Estimated by a model fitted to DFT

Task: estimate the ML-estimated r²SCAN+rVV10 result for Fd-3m MgIn2S4(100) on P4/nmm Bi2OS2(001).
Answer: ideal work of separation 0.32 J m⁻²

Task: estimate the ML-estimated r²SCAN+rVV10 result for Cr(110) on Si-ended La2SiO5(010) (X1 oxyorthosilicate structure) (remark: this method failed a lab check: a work of adhesion's change between two substrates).
Answer: ideal work of separation 1.16 J m⁻²

Q: What does ML-estimated r²SCAN+rVV10 give for orthorhombic Hf3AlN (010)/orthorhombic SrSn (010)?
A: The ideal work of separation is 1.8 J m⁻².

Task: estimate the ML-estimated r²SCAN+rVV10 result for cubic Fe (110)/pyrite-type RuTe2 (100) (remark: this method failed a lab check: work of separation).
Answer: ideal work of separation 2.02 J m⁻²